Properties predicted by machine learning for materials that may not exist (not simulated directly).

GeSn (F-43m), Sb on Sn's site / ML-r2SCAN with HSE06 band edges (remark: further charges may be stable) / transition level above valence band (0/-1) 0.57 eV
Ag2NiSiTeS3 (Cm), O_{Te} / ML-r2SCAN+rVV10 with HSE06 band edges (remark: further charges may be stable) / transition level above valence band (0/-1) 0.84 eV
Ag2CdSnS4 (I-42m), Li_{Cd} / ML-HSE06 (remark: further charges may be stable) / transition level above valence band (0/-1) 0.06 eV
CuAl3P2Se2 (P-4m2), Mg on Al's site / ML-HSE06 (remark: further charges may be stable) / transition level above valence band (0/-1) 0.16 eV
TlAlGeS3 (P21/m), Mg on Al's site / ML-r2SCAN with HSE06 band edges (remark: further charges may be stable) / transition level above valence band (0/-1) 0.01 eV
silver tetrafluoroaurate (I4/mcm), F_{i} / ML-HSE06 (remark: further charges may be stable) / transition level above valence band (0/-1) 1.00 eV
gallium monophosphide (Imm2), C_{P} / ML-DD-RSH-CAM (remark: further charges may be stable) / transition level above valence band (0/-1) 0.05 eV
MgCd2Te2S (Imm2), Cd on Te's site / ML-r2SCAN with HSE06 band edges (remark: further charges may be stable) / transition level above valence band (0/-1) 1.89 eV
ordered Mg0.25Zn0.75S (P-43m), V_{S} / ML-DD-RSH-CAM (remark: further charges may be stable) / transition level above valence band (0/-1) 3.88 eV
KCu2NbSe4 (Ama2), Cu_{Nb} / ML-r2SCAN+rVV10 with HSE06 band edges (remark: further charges may be stable) / transition level above valence band (0/-1) 0.81 eV
Mg2Sn2As3P (C2), Cr on Sn's site / ML-HSE06 (remark: further charges may be stable) / transition level above valence band (0/-1) 0.84 eV
double perovskite Cs2NaErCl6, Er_{Na} / ML-HSE06 (remark: further charges may be stable; 4f levels left out) / transition level above valence band (0/-1) 6.62 eV
LiB13C2 (Imma), Mg on C's site / ML-r2SCAN with HSE06 band edges (remark: further charges may be stable) / transition level above valence band (0/-1) 1.99 eV
ordered Sr0.5Ca0.5PbO3 (Pmm2), F_{O} / ML-r2SCAN with HSE06 band edges (remark: further charges may be stable) / transition level above valence band (0/-1) 1.94 eV
TlRhSe2 (R-3m), Tl vacancy / ML-HSE06 (remark: further charges may be stable) / transition level above valence band (0/-1) 0.02 eV
FeTh2S5 (C2/c), Th_{S} / ML-DD-RSH-CAM (remark: further charges may be stable) / transition level above valence band (0/-1) 2.09 eV
Ca3BN3 (P4/mmm), C_{N} / ML-HSE06 (remark: further charges may be stable) / transition level above valence band (0/-1) 0.10 eV
GeSeS (P21/c), N on Se's site / ML-r2SCAN+rVV10 with HSE06 band edges (remark: further charges may be stable) / transition level above valence band (0/-1) 1.00 eV
InGaO3 (P6_3/mmc), Co_{In} / ML-HSE06 (remark: further charges may be stable) / transition level above valence band (0/-1) 2.05 eV
Cu2GaBS4 (I-4), Mg_{Cu} / ML-HSE06 (remark: further charges may be stable) / transition level above valence band (0/-1) 2.62 eV
calcium orthosilicate (Pnma), La_{Ca} / ML-DD-RSH-CAM (remark: further charges may be stable) / transition level above valence band (0/-1) 7.89 eV
Mg2TaN3 (Cmc21), C on N's site / ML-r2SCAN with HSE06 band edges (remark: further charges may be stable) / transition level above valence band (0/-1) 1.56 eV
Sr3ScRhO6 (R-3c), Mg_{Sc} / ML-HSE06 (remark: further charges may be stable) / transition level above valence band (0/-1) 0.62 eV
ZnMo2O7 (P21), Cl on O's site / ML-r2SCAN with HSE06 band edges (remark: further charges may be stable) / transition level above valence band (0/-1) 4.67 eV
SbHg2AlSe4 (I-42m), Li_{Hg} / ML-r2SCAN with HSE06 band edges (remark: further charges may be stable) / transition level above valence band (0/-1) 0.08 eV
Be3SeO2 (Cc), Se on Be's site / ML-r2SCAN with HSE06 band edges (remark: further charges may be stable) / transition level above valence band (0/-1) 2.92 eV
AlGe2As (Pmn2_1), As_{Al} / ML-HSE06 (remark: further charges may be stable) / transition level above valence band (0/-1) 1.22 eV
MgBeTe2 (Pmn2_1), Be_{Te} / ML-HSE06 (remark: further charges may be stable) / transition level above valence band (0/-1) 1.72 eV
ordered BeSnAs1.5P0.5 (C2), Sb_{Sn} / ML-HSE06 (remark: further charges may be stable) / transition level above valence band (0/-1) 1.35 eV
cadmium silicon diphosphide chalcopyrite, Cd_{P} / ML-DD-RSH-CAM (remark: further charges may be stable) / transition level above valence band (0/-1) 1.56 eV
BaHf2O5 (C2/m), Nb on Hf's site / ML-r2SCAN with HSE06 band edges (remark: further charges may be stable) / transition level above valence band (0/-1) 4.48 eV
silicon(IV) oxide (Cc), Al_{Si} / ML-HSE06 (remark: further charges may be stable) / transition level above valence band (0/-1) 1.51 eV